Surrogate-model predictions

HfO2 (Pca21), vacancy of Hf next to a vacancy of Hf by surrogate HSE06 -> equilibrium binding energy at mid-gap -1.44 eV
zinc-blende InP (F-43m), complex of substitutional copper on the indium sublattice and a Cu_In substitution by surrogate HSE06 -> binding energy with pair and constituents neutral 0.52 eV
hexagonal La2O3 (P-3m1), nearest-neighbor pair of a nickel interstitial and substitutional aluminum on the lanthanum sublattice by ML-predicted HSE06 -> binding energy (positive if they attract) (Al_La(-1) + Ni_i(-1) → Al_La–Ni_i(-2)) 0.73 eV
diamond cubic Si, Au_Si-Sr_Si pair by ML-estimated HSE06 -> complex binding energy with E_F at mid-gap 2.11 eV
4H-SiC, Al on C's site next to interstitial Fe by estimated HSE06 -> binding energy for Al_C(0) + Fe_i(+1) → Al_C–Fe_i(+1) 1.2 eV
wurtzite GaN (P63mc), Mg on Ga's site next to Y on Ga's site by ML-predicted HSE06 -> binding energy (positive if they attract) (Fermi level at mid-gap) 0.01 eV
monoclinic ZrO2, C_O-Fe_Zr complex by surrogate HSE06 -> binding energy of the neutral pair 3.76 eV
alpha-quartz SiO2 (P3221), As on Si's site next to interstitial Na by ML-estimated HSE06 -> binding energy (positive if they attract) (As_Si(-1) + Na_i(+1) → As_Si–Na_i(0)) 1.65 eV
quartz-type GeO2, substitutional Li on the Ge site with Y at a site normally held by Ge as its nearest neighbour by estimated HSE06 -> binding energy (positive if they attract) (Li_Ge(-2) + Y_Ge(-1) → Li_Ge–Y_Ge(-3)) -0.22 eV
C (Fd-3m), complex of Ga substituting for C and a H atom at an interstitial site by surrogate HSE06 -> binding energy for Ga_C(-1) + H_i(+1) → Ga_C–H_i(0) 2.49 eV
2H-WSe2 (P63/mmc), Sc on W's site next to interstitial H by surrogate HSE06 -> binding energy with pair and constituents neutral 1.82 eV
HfZrO4 (Pc), single Li interstitial in the first coordination shell of one W atom in place of a host Zr atom, an ordered alloy by ML-predicted HSE06 -> defect-pair binding energy for W_Zr(0) + Li_i(+1) → W_Zr–Li_i(+1) 0.18 eV
beta-Si3N4, interstitial Fe atom immediately neighbouring Zr substituting for Si by ML-estimated HSE06 -> binding energy of the neutral pair 0.66 eV
rutile SnO2, In on the Sn sublattice and Cu at an interstitial site on neighbouring sites by surrogate HSE06 -> fixed-charge binding energy (q = 0) 0.73 eV
alpha-Al2O3 (R-3c), Cu on Al's site next to La on Al's site by ML-HSE06 -> defect-pair binding energy for Cu_Al(+1) + La_Al(+1) → Cu_Al–La_Al(+2) 0.68 eV